ML-r2SCAN gives Ba$_2$O$_3$ (R$\bar{3}$, rhombohedral) a static relative permittivity of 18.6.